Machine-learning estimates, not calculations

Rb$_{2}$Se(111)/HfSe$_{2}$(0001)
functional: ML-predicted r2SCAN+rVV10
work of separation: 0.24 J/m2

CuS(0001)/BaF$_{2}$(111)
functional: ML-predicted r2SCAN+rVV10
remark: this method failed a lab check: work of separation
work of separation: 0.46 J/m2

LuRh$_{2}$(100)/AgYTe$_{2}$(001)
functional: ML-predicted r2SCAN+rVV10
remark: this method failed a lab check: work of separation
work of separation: 1.67 J/m2

Cu(001) in contact with VC(110)
functional: ML-predicted r2SCAN+rVV10
remark: this method has passed no lab check, and failed one on pairs that react
work of separation: 3.77 J/m2

NdGa$_{2}$(10-12)/CdSnP$_{2}$(110)
functional: ML-predicted r2SCAN+rVV10
remark: this method failed a lab check: work of separation
work of separation: 1.88 J/m2

Ti$_{2}$AlN(0001)/Ti$_{3}$O(0001)
functional: ML-predicted r2SCAN+rVV10
work of separation: 4.77 J/m2

Au(111) in contact with Nb-terminated Nb$_{2}$AlC(0001)
functional: ML-predicted r2SCAN+rVV10
remark: this method has passed no lab check, and failed one on pairs that react
work of separation: 4.16 J/m2

TmAu(111)/P(010)
functional: ML-predicted r2SCAN+rVV10
remark: this method failed a lab check: work of separation
work of separation: 1.99 J/m2

Sr$_{3}$SnO(110)/Nb$_{2}$AlC(0001)
functional: ML-predicted r2SCAN+rVV10
work of separation: 1.44 J/m2

In(110)/Ni$_{3}$Si(110)
functional: ML-predicted r2SCAN+rVV10
work of separation: 3.2 J/m2

GaSe(0001) [P6$_{3}$/mmc]/MgPSe$_{3}$(0001)
functional: ML-predicted r2SCAN+rVV10
work of separation: 0.27 J/m2

Ti$_{2}$O(0001)/Li(111)
functional: ML-predicted r2SCAN+rVV10
work of separation: 3.32 J/m2

triclinic HfZrO$_{4}$(001) [baddeleyite (001)]/SmSF(001)
functional: ML-predicted r2SCAN+rVV10
work of separation: 0.93 J/m2

TiTc(110)/LaCuO$_{3}$(11-20)
functional: ML-predicted r2SCAN+rVV10
work of separation: 5.39 J/m2

I4/mcm CuAl2(211) on R-3m CuGaO2(01-12)
functional: ML-predicted r2SCAN+rVV10
remark: this method failed a lab check: work of separation
work of separation: 1.27 J/m2

Ce(111) on GeO2(100) (rutile structure)
functional: ML-predicted r2SCAN+rVV10
remark: this method failed a lab check: a work of adhesion's change between two substrates
work of separation: 4.07 J/m2